# Output of a DFT surrogate for known or invented materials

Calculations on RhFeCa₂(110) (P2₁/m) with ML-r²SCAN+rVV10 yield a WF of 2.69 eV. Calculations on Ga₂Cu₂Sb₄PdRuAu₂(104̄) (P1) with ML-r²SCAN+rVV10 yield a WF of 4.69 eV.